crystal, functional, remark, E_c − E_F at the interface [eV]
TiC(100) contact to SrMg₂Sb₂(101̄1), ML-r2SCAN+rVV10 with HSE06 band edges, this method failed a lab check, 1.1
Mg(0001) contact to Ba₂Bi₂O₅(011), ML-r2SCAN+rVV10 with HSE06 band edges, this method failed a lab check, 0.3
Ag(100) contact to SiO₂(001) (I4̄2d), ML-r2SCAN+rVV10 with HSE06 band edges, this method failed a lab check, 3.5
HfSi(001) contact to cubic CdS(111)A, ML-r2SCAN+rVV10 with HSE06 band edges, this method failed a lab check, 0.3
InTe(110) contact to rhombohedral Al₂O₃(112̄3), ML-r2SCAN+rVV10 with HSE06 band edges, this method failed a lab check, 4.7
"HoRh(110) contact to SrSi₆N₈(100), lattice match 3", ML-r2SCAN+rVV10 with HSE06 band edges, this method failed a lab check; 4f levels left out, 1.8
Nb(110) contact to LaGaO₃(110), ML-r2SCAN+rVV10 with HSE06 band edges, this method failed a lab check, 1.7
ZrAl₃(001) contact to HfSiO₄(101), ML-r2SCAN+rVV10 with HSE06 band edges, this method failed a lab check, 2.8